Surrogate-model predictions

Within ML-predicted HSE06, F substituting for O adjacent to a single Li interstitial in monoclinic HfO2 is found to have a binding energy (Fermi level at mid-gap) of -0.19 eV.

Within ML-predicted HSE06, Ti on Al's site next to Y on Al's site in θ-Al2O3 is found to have a reaction energy gain for Ti_Al(-1) + Y_Al(0) → Ti_Al–Y_Al(-1) of 0.29 eV.

Within surrogate HSE06, the Si_O-Y_Zr pair in monoclinic ZrO2 is found to have a complex binding energy with E_F at mid-gap of 1.19 eV.

Within ML-HSE06, the Ag_Ga-N_i pair in alpha-GaN is found to have a charge-conserving binding energy for Ag_Ga(-2) + N_i(+1) → Ag_Ga–N_i(-1) of 1.77 eV.